GaP0.75As0.25/Ga0.625Al0.375As heterostructure, (001) orientation, at the in-plane lattice constant of InP / ML-HSE06+SOC (remark: this method failed a lab check) / CBM of the second layer relative to the first layer 0.2 eV
Ge0.25Si0.75/Ge0.625Si0.375 heterostructure, (001) orientation, at the in-plane lattice constant of Si0.5Ge0.5 / ML-HSE06+SOC (remark: this method failed a lab check) / CBM of the second layer relative to the first layer 0.3 eV
Si0.6875Ge0.1875Sn0.125/Sn0.03125Ge0.96875 heterostructure, (110) orientation, at the in-plane lattice constant of Si0.5Ge0.5 / ML-HSE06+SOC (remark: this method failed a lab check) / CBM of the second layer relative to the first layer 0.2 eV
Al0.5625Ga0.4375As0.9375Sb0.0625/In0.75Al0.125Ga0.125As0.0625P0.9375 heterostructure, (001) orientation, at the in-plane lattice constant of InP / ML-HSE06+SOC (remark: this method failed a lab check) / CBM of the second layer relative to the first layer -0.3 eV
Si0.78125Ge0.125Sn0.09375/Ge0.84375Si0.15625 heterostructure, (001) orientation, at the in-plane lattice constant of Si0.6875Ge0.3125 / ML-HSE06+SOC (remark: this method failed a lab check) / CBM of the second layer relative to the first layer 0.3 eV
GaP0.4375As0.5625/Al0.25Ga0.75As0.4375P0.5625 heterostructure, (001) orientation, at the in-plane lattice constant of Si0.5Ge0.5 / ML-HSE06+SOC (remark: this method failed a lab check) / CBM of the second layer relative to the first layer -0.1 eV
In0.25Al0.4375Ga0.3125N/In0.25Al0.3125Ga0.4375N heterostructure, (0001) orientation, at the in-plane lattice constant of Al0.8125Ga0.1875N / ML-HSE06+SOC (remark: this method failed a lab check) / CBM of the second layer relative to the first layer -0.1 eV
GaSb/Al0.625In0.375Sb heterostructure, (110) orientation, at the in-plane lattice constant of GaSb / ML-HSE06+SOC (remark: this method failed a lab check) / CBM of the second layer relative to the first layer 0.4 eV
Ga0.625In0.375As/Ga0.5In0.5P heterostructure, (001) orientation, at the in-plane lattice constant of GaAs / ML-HSE06+SOC (remark: this method failed a lab check) / CBM of the second layer relative to the first layer 0.5 eV
In0.1875Ga0.8125As0.6875Sb0.3125/Ga0.8125In0.1875As heterostructure, (110) orientation, at the in-plane lattice constant of AlAs0.4375Sb0.5625 / ML-HSE06+SOC (remark: this method failed a lab check) / CBM of the second layer relative to the first layer -0.3 eV
Ga0.5625Al0.4375N/In0.1875Al0.1875Ga0.625N heterostructure, (0001) orientation, at the in-plane lattice constant of Al0.1875Ga0.8125N / ML-HSE06+SOC (remark: this method failed a lab check) / CBM of the second layer relative to the first layer -0.8 eV
In0.75Al0.25As/GaAs0.1875Sb0.8125 on InP(001) / ML-HSE06+SOC (remark: this method failed a lab check) / CBM of the second layer relative to the first layer 0.5 eV